# Output of a DFT surrogate for real and hypothetical materials

a-Se₄₉Ge₂₁As₂₁Si₉ by ML-HSE06 (remark: a learned potential made the glass) => predicted E_g (without band tails) 2.06 eV
C18H32CaLi6O8 (C2), F on O's site by ML-DD-RSH-CAM (remark: further charges may be stable) => ε(0/-) − E_v 6.58 eV
CdMo₂Ir₂O₈ (#14) by ML-r2SCAN => electron band mass 4.0 m0
W₃S₄ (#148), one tungsten and one sulfur atom with their lattice sites swapped, charge: 0 by ML-r2SCAN => defect formation energy E_form of a closely spaced antisite pair 6.87 eV
F solute in hcp Co at 400 K by ML-r2SCAN => grain boundary segregation free energy -1.16 eV
HfSi₂–GaN(0001) interface by ML-r²SCAN with HSE06 band edges (remark: this method failed a lab check) => n-type barrier height 0.28 eV
Hf₅Ge₃(101̄0) (P6₃/mcm) grown on SrWO₄(112) (I4₁/a) by ML-r²SCAN+rVV10 (remark: this method failed a lab check) => W_sep 1.98 J m⁻²
Nb₂PtSi (#194) by ML-PBEsol => formation energy -0.62 eV atom⁻¹
amorphous La49Hf36Nb15 oxide by ML-r²SCAN+rVV10 (remark: a learned potential made the glass) => energy of formation from the elements -3.64 eV atom⁻¹
C₂H₇N₇O₃ (#43), point defect V_{H}, growth conditions most conducive to defect formation by ML-r²SCAN with HSE06 band edges (remark: further charges may be stable) => ΔH_f (E_F = E_VBM + E_g/2) 1.33 eV
LaGaO3/PbGeO3 on LaAl0.75Y0.25O3(001) by an ML model of a dielectric-dependent hybrid + SOC (remark: this method failed a lab check) => conduction band step from LaGaO₃ to PbGeO₃ -3.69 eV
Cs₂Ni₃S₄ (#194), point defect Ca_{Cs}, growth conditions most conducive to defect formation by ML-r²SCAN+rVV10 with HSE06 band edges (remark: further charges may be stable) => ΔH_f (E_F = E_VBM + E_g/2) 1.96 eV
Ba2Pu2BiSbO12 (P-31c) by ML-r²SCAN+U and HSE06 => ε_inf 4.06
SrHfO₃/KTaO₃ interface grown on Y₀.₅Bi₀.₅Al₀.₂₅Sc₀.₇₅O₃(001) by an ML model of a dielectric-dependent hybrid + SOC (remark: this method failed a lab check) => valence band step from KTaO₃ to SrHfO₃ -0.14 eV
Ta₁₂H₈AgF₃N₂O₄S (#2) by ML-r²SCAN+rVV10 => formation energy -1.24 eV atom⁻¹
V₆Si₂HgSe₉ (#8) by ML-r²SCAN+rVV10 => bulk elastic modulus 43.6 GPa
Nb₆W₅Rh (#187) by ML-r2SCAN => Drude plasma frequency 4.80 eV
a-P₂O₅–Al₂O₃ (52 mol% P₂O₅, 48 mol% Al₂O₃) by ML-r²SCAN+rVV10 (remark: a learned potential made the glass) => elastic modulus (E) 71 GPa
Mg2RuVO6 (P1) by ML-r²SCAN+U => hole effective mass 4.3 m0
interface between PrO₁.₂₉N₀.₁₄ and Ge by ML-r²SCAN with hybrid band edges (remark: a learned potential made the glass; this method failed a lab check; 4f levels left out) => conduction band offset (Pr₁O₁.₂₉N₀.₁₄ relative to Ge) 2.02 eV
Mg4V3O7 (I4/mmm), (001) surface, from the bulk band edges by ML-r²SCAN+U => ionization potential (IP) 2.21 eV
SrMgB₂F₁₀ (#12) by ML-r2SCAN => bulk elastic modulus 40.3 GPa
β-Al₁.₂₅In₀.₂₅Ga₀.₅O₃/β-AlIn₀.₂₅Ga₀.₇₅O₃ interface grown on β-In₀.₂₅Ga₁.₇₅O₃(2̄01) by an ML model of a dielectric-dependent hybrid + SOC (remark: this method failed a lab check) => conduction band step from β-Al₁.₂₅In₀.₂₅Ga₀.₅O₃ to β-AlIn₀.₂₅Ga₀.₇₅O₃ -0.13 eV
CsSbSi2O7 (P4bm), (100) surface by ML-r2SCAN => ionization potential (IP) 6.22 eV
Mo(110) (Im3̄m) grown on SnO(001) (P4/nmm) by ML-r²SCAN+rVV10 (remark: this method failed a lab check) => W_sep 1.69 J m⁻²
YMg₃Co (#187) by ML-r2SCAN => shear modulus G 22.8 GPa
Al6Ge5 (R-3c), interstitial Li by an ML model of the study of a defect (r²SCAN, against HSE06's band edges) (remark: further charges may be stable) => mid-gap defect formation energy in the most favourable chemical-potential limit 0.65 eV
La₅Ga₁₁Co₆Pt₄ (#25) by ML-r2SCAN => bulk elastic modulus 101 GPa
Sr₂Ca₄Ag₄Sn₃Sb₆ (#2) by ML-r2SCAN => shear modulus G 24.0 GPa
a-Se₄₂Ge₂₇As₂₆Si₅ by ML-r²SCAN+rVV10 (remark: a learned potential made the glass) => elastic modulus (E) 24.7 GPa
Ba₂O₅Rh₄ (#12) by ML-r2SCAN => shear modulus G 41.8 GPa
TlF(100) (Pbcm) grown on MoO₂(101) (P4₂/mnm), lattice match 2 by ML-r²SCAN+rVV10 (remark: this method failed a lab check) => W_sep 0.63 J m⁻²